Surrogate-model predictions

[ML-predicted HSE06] silicon, Co interstitial with Sb substituting for Si as its nearest neighbour: binding energy with the Fermi level at the valence band's top = -0.46 eV
[surrogate HSE06] zinc-blende BAs, single O interstitial paired with an empty As lattice site at nearest-neighbour distance: binding energy (positive if they attract) (v_As(-1) + O_i(0) → v_As–O_i(-1)) = 2.51 eV
[ML-estimated HSE06] SiGe, ordered as zinc blende (the real alloy is random), B on Si's site next to Y on Ge's site: association energy for B_Si(-1) + Y_Ge(+1) → B_Si–Y_Ge(0) = 0.86 eV
[estimated HSE06] α-Al2O3, complex of substitutional Cl on the O sublattice and a Ta_Al substitution: binding energy (attraction positive) for Cl_O(+1) + Ta_Al(+2) → Cl_O–Ta_Al(+3) = -0.81 eV
[surrogate HSE06] monoclinic HfO2, oxygen interstitial beside a lithium interstitial: binding energy with pair and constituents neutral = 3.19 eV
[ML-estimated HSE06] 3C-SiC in F-43m, substitutional potassium on the silicon sublattice beside substitutional germanium on the silicon sublattice: binding energy (positive if they attract) (Ge_Si(0) + K_Si(-2) → Ge_Si–K_Si(-2)) = -0.02 eV
[surrogate HSE06] β-Ga2O3, Mn_Ga-V_Ga pair: charge-conserving binding energy for Mn_Ga(0) + v_Ga(-3) → Mn_Ga–v_Ga(-3) = 0.3 eV
[ML-estimated HSE06] zinc-blende ZnS, Ti_Zn substitutional defect adjacent to Ga substituting for Zn: fixed-charge binding energy for Ga_Zn(+1) + Ti_Zn(0) → Ga_Zn–Ti_Zn(+1) = 0.17 eV
[ML-estimated HSE06] zircon (ZrSiO4), F on O's site next to Na on Zr's site: complex binding energy, F_O(+1) + Na_Zr(-3) → F_O–Na_Zr(-2) = 1.65 eV
[ML-predicted HSE06] rutile GeO2, interstitial copper beside carbon on the germanium site: pair binding energy at total charge 0 = 1.83 eV
[estimated HSE06] HfZrO4 in Pc, La on the Hf site beside As replacing a Zr atom, an ordered alloy: binding energy (attraction positive) for As_Zr(+1) + La_Hf(+1) → As_Zr–La_Hf(+2) = 0.51 eV
[ML-estimated HSE06] monoclinic ZrO2, Ba_Zr substitution next to an extra, interstitial fluorine atom: defect-pair binding energy for Ba_Zr(0) + F_i(-1) → Ba_Zr–F_i(-1) = 1.86 eV
[ML-predicted HSE06] wurtzite GaN in P63mc, nearest-neighbour pair of La occupying one Ga site and Li at a site normally held by Ga: binding energy for La_Ga(0) + Li_Ga(0) → La_Ga–Li_Ga(0) = 0.93 eV
[ML-predicted HSE06] diamond-cubic Ge in Fd-3m, nearest-neighbor pair of a F_i interstitial and a C interstitial: binding energy (positive if they attract) (C_i(+1) + F_i(-1) → C_i–F_i(0)) = 1.26 eV
[ML-HSE06] bromellite (BeO), La atom occupying a Be site paired with a vacancy on the O site: E_B (neutral) = 4.52 eV
[ML-HSE06] C in Fd-3m, Au in place of one C atom paired with a H interstitial: complex binding energy, Au_C(0) + H_i(+1) → Au_C–H_i(+1) = 2.4 eV
[ML-HSE06] bixbyite Y2O3, complex of P substituting for O and an O_i interstitial: binding energy (positive if they attract) (Fermi level at mid-gap) = 2.61 eV
[surrogate HSE06] wurtzite AlN, calcium in place of one aluminum atom beside arsenic replacing a nitrogen atom: association energy for As_N(+3) + Ca_Al(+1) → As_N–Ca_Al(+4) = 2.55 eV
[ML-estimated HSE06] α-quartz SiO2, S at a site normally held by O immediately neighbouring a single I atom replacing O: association energy for I_O(+2) + S_O(+1) → I_O–S_O(+3) = -0.11 eV
[ML-predicted HSE06] Cu2O in Pn-3m, complex of Al substituting for Cu and a B_Cu substitution: binding energy (positive if they attract) (Al_Cu(0) + B_Cu(0) → Al_Cu–B_Cu(0)) = 0.19 eV
[ML-HSE06] crystalline InGaZnO4, with Ga and Zn ordered in rows, Mg on Zn's site next to interstitial Na: binding energy (positive if they attract) (between neutral defects) = -0.01 eV
[ML-estimated HSE06] β-Si3N4 in P63/m, 1NN complex of substitutional Ge on the Si site with the Mn_Si substitutional defect: pair binding energy at total charge +1 = 0.02 eV